Approximate values from a learned model (not first-principles results)

When Fe3Al3Sn2 (P-1) is calculated with ML-r2SCAN, the ρλ along the worst axis is 58 ×10⁻¹⁶ Ω m².

We ran ML-r2SCAN on calcium platinum boride (CaPt6B4) (P-3m1, no. 164) and found that its ρλ along the worst axis is 19.7 ×10⁻¹⁶ Ω m².

We ran ML-r2SCAN on Ce2Co15Ge2 (R-3m) and found that its ρλ along the worst axis is 24.0 ×10⁻¹⁶ Ω m².

When CuSbPt6 (P4/mmm, no. 123) is calculated with ML-r2SCAN, the ρλ along the worst axis is 13.3 ×10⁻¹⁶ Ω m².

When Cr3Co intermetallic (Pmn2_1, no. 31) is calculated with ML-r2SCAN, the ρλ along the worst axis is 43.2 ×10⁻¹⁶ Ω m².

We ran ML-r2SCAN on Ca6La3Al12Bi3Rh7 (R-3m) and found that its ρλ along the worst axis is 65 ×10⁻¹⁶ Ω m².

We ran ML-r2SCAN on IrSn3FeAlSc3 (Cmc2_1, no. 36) and found that its ρλ along the worst axis is 73 ×10⁻¹⁶ Ω m².

When Ir21Ag3CoCr14Ti7 (P4/mmm, no. 123) is calculated with ML-r2SCAN, the ρλ along the worst axis is 69 ×10⁻¹⁶ Ω m².

When Al2Pd6Pt (P42/mnm) is calculated with ML-r2SCAN, the ρλ along the worst axis is 17.8 ×10⁻¹⁶ Ω m².

When LaPtGa intermetallic (Pnma, no. 62) is calculated with ML-r2SCAN, the ρλ along the worst axis is 27.8 ×10⁻¹⁶ Ω m².

We ran ML-r2SCAN on AlCoRh (Ima2) and found that its ρλ along the worst axis is 21.2 ×10⁻¹⁶ Ω m².

We ran ML-r2SCAN on Ag6Fe5 (P-1) and found that its ρλ along the worst axis is 17.3 ×10⁻¹⁶ Ω m².